Calculated results with some random noise added

{"compound": "MgO", "system": "N_i [-1], rock-salt", "method": "approximate HSE06", "hopping barrier for long-range diffusion (in all three dimensions) [eV]": 1.27}
{"compound": "α-Al2O3", "system": "interstitially diffusing Sb carrying total charge +5", "method": "approximate HSE06", "remark": "In r2SCAN a form with the displaced host atom further from the guest, or the host further rearranged, lies up to 0.7 eV below the lowest compact form", "kinetic barrier to long-range diffusion (in all three dimensions) [eV]": 4.84}
{"compound": "Ge", "space_group": "Fd-3m", "system": "Bi substituting Ge and migrating via a Ge vacancy, q = -2, diamond-cubic, unpaired electrons: 1", "method": "approximate r2SCAN", "remark": "At the lowest form or the saddle a carrier is only weakly bound, and spreads over much of the supercell; The program warned of excitonic_instability at the lowest form or on the highest hop, so an electronic state may not be the lowest", "migration barrier (in all three dimensions) [eV]": 1.48}
{"compound": "GeO2", "system": "+4 state of interstitial Zr, rutile", "method": "approximate r2SCAN", "remark": "In r2SCAN a form with the displaced host atom further from the guest, or the host further rearranged, lies up to 0.6 eV below the lowest compact form", "long-range migration barrier (in all three dimensions) [eV]": 1.69}
{"compound": "GaAs", "system": "interstitial Si atoms carrying total charge 0, zinc-blende", "method": "approximate r2SCAN", "energy barrier for diffusion (excluding formation) (in all three dimensions) [eV]": 0.34}
{"compound": "zircon, ZrSiO4", "system": "Ru_int with charge +1, unpaired electrons: 1", "method": "approximate HSE06", "remark": "If the spin changes on the way, to 3 unpaired electrons, the barrier in r2SCAN could be as low as 1.00 eV; If the spin changes on the way, to 3 unpaired electrons, the barrier in HSE06 could be as low as 1.02 eV", "migration energy (at least along [0 0 1]) [eV]": 1.18}
{"compound": "α-quartz SiO2", "system": "P_i, q = -1", "method": "approximate HSE06", "hopping barrier for long-range diffusion (along [0 0 1]) [eV]": 1.31}
{"compound": "Ir", "system": "Si_Ir–V_Ir pair, fcc", "method": "approximate r2SCAN", "rate-limiting migration barrier (in all three dimensions) [eV]": 1.78}